These calculated values have been blurred a little, so none is exact.

The table lists the approximate HSE06 with spin–orbit coupling band offset CBM(In$_{0.375}$Al$_{0.625}$P) − CBM(AlAs$_{0.5}$P$_{0.5}$) for the AlAsP (50% P)–InAlP (37.5% In) heterointerface (substrate: AlAs$_{0.4375}$P$_{0.5625}$(001)) as 0.3 eV.
The approximate HSE06 with spin–orbit coupling prediction for the band offset CBM(In$_{0.9375}$Al$_{0.0625}$As) − CBM(GaSb) of the GaSb–InAlAs (93.75% In) heterointerface (substrate: GaSb(001)) is about -0.84 eV.
Applied to Ba0.5Pb0.5Hf0.75Sn0.25O3/PbHfO3 on Ba0.5Pb0.5Hf0.75Sn0.25O3(001) (remark: this method failed a lab check: barrier for electrons), approximate dielectric-dependent hybrid with spin–orbit coupling gives the band offset CBM(PbHfO$_3$) − CBM(Ba$_{0.5}$Pb$_{0.5}$Hf$_{0.75}$Sn$_{0.25}$O$_3$) as about -0.80 eV.
For the β-(In$_{0.125}$Ga$_{0.875}$)$_2$O$_3$–β-AlIn$_{0.5}$Ga$_{0.5}$O$_3$ heterointerface (substrate: β-Ga$_2$O$_3$($\bar{2}$01)), approximate dielectric-dependent hybrid with spin–orbit coupling gives the band offset CBM(β-AlIn$_{0.5}$Ga$_{0.5}$O$_3$) − CBM(β-In$_{0.25}$Ga$_{1.75}$O$_3$) as about 0.53 eV.
For β-Al0.25In0.25Ga1.5O3/β-Al0.25Ga1.75O3 on β-Al0.25Ga1.75O3(001), approximate dielectric-dependent hybrid with spin–orbit coupling gives the band offset CBM(β-Al$_{0.25}$Ga$_{1.75}$O$_3$) − CBM(β-Al$_{0.25}$In$_{0.25}$Ga$_{1.5}$O$_3$) as about 0.25 eV.
Within approximate HSE06 with spin–orbit coupling, the band offset CBM(Hg$_{0.3125}$Mg$_{0.6875}$Se) − CBM(InAs$_{0.625}$P$_{0.1875}$Sb$_{0.1875}$) for the InAs$_{0.625}$P$_{0.1875}$Sb$_{0.1875}$–HgMgSe (31.25% Hg) heterointerface (substrate: GaSb(110)) (remark: this method failed a lab check: barrier for electrons) comes to about 0.23 eV.
This section concerns the Ge–Si$_{0.59375}$Ge$_{0.34375}$Sn$_{0.0625}$ heterointerface (substrate: Ge(001)), whose band offset CBM(Si$_{0.59375}$Ge$_{0.34375}$Sn$_{0.0625}$) − CBM(Ge) in approximate HSE06 with spin–orbit coupling is -0.1 eV.
Property: band offset CBM(MgS$_{0.25}$Se$_{0.3125}$Te$_{0.4375}$) − CBM(MgSe$_{0.625}$Te$_{0.375}$); system: the MgSeTe (37.5% Te)–MgS$_{0.25}$Se$_{0.3125}$Te$_{0.4375}$ heterointerface (substrate: GaSb(001)); approximate HSE06 with spin–orbit coupling value: -0.07 eV.
The band offset CBM(InP) − CBM(Hg$_{0.4375}$Cd$_{0.5625}$S) that approximate HSE06 with spin–orbit coupling assigns to the HgCdS (43.75% Hg)–InP heterointerface (substrate: MgS$_{0.1875}$Se$_{0.8125}$(110)) (remark: this method failed a lab check: barrier for electrons) is 0.54 eV.
